Rough figures, taken from calculations and perturbed at random.

Applied to S substituting for Ge or Si at the Ge/Si(110) heterointerface (1.59·10¹⁴ at./cm²), approximate r2SCAN gives the solute segregation energy ΔE_seg referenced to a bulk-like site in Si as about -0.18 eV.
Approximate HSE06 predicts the ΔE_seg (Si0.75Ge0.25 bulk → interface) for Te replacing Ge or Si at the interface between Si0.75Ge0.25 and the Si(110) substrate (1.19·10¹⁴ at./cm²) (remark: the alloy is an ordered stand-in) to be about -0.01 eV.
Turning to As in place of N at the interface of Al0.25Ga0.75N on GaN(0001) (2.85×10¹⁴ per cm²), the approximate HSE06 ΔE_seg (GaN bulk → interface) amounts to about -0.1 eV.
Method: approximate r2SCAN; property: solute segregation energy ΔE_seg referenced to a bulk-like site in Si; structure: substitutional Te on Ge or Si sites at the Si/Si0.75Ge0.25(001) heterointerface (0.83·10¹⁴ at./cm²) (remark: the alloy is an ordered stand-in); value: about -0.06 eV.
With the approximate r2SCAN functional, the ΔE_seg (Al0.5Ga0.5As bulk → interface) for Si in place of Al or Ga at the interface of Al0.5Ga0.5As on GaAs(001) (1.56×10¹⁴ per cm²) works out to 0.06 eV.
The solute segregation energy ΔE_seg referenced to a bulk-like site in Ge obtained with approximate r2SCAN for Pb in place of Ge or Si at the interface of Ge on Si(111) (1.95×10¹⁴ per cm²) is about -0.1 eV.
Going by approximate HSE06, the ΔE_seg (AlAs bulk → interface) for Zn in place of Al or Ga at the interface of AlAs on GaAs(001) (1.56×10¹⁴ per cm²) should be -0.22 eV.
In the approximate HSE06 description of the Sc-for-Al or Sc-for-Ga substitution at the heterointerface of AlN on (0001)-oriented GaN (2.85·10¹⁴ at./cm²), the ΔE_seg (GaN bulk → interface) is about -0.10 eV.
Going by approximate r2SCAN, the ΔE_seg (GaAs bulk → interface) for Si in place of Al or Ga at the interface of Al0.5Ga0.5As on GaAs(001) (1.56×10¹⁴ per cm²) should be 0.03 eV.
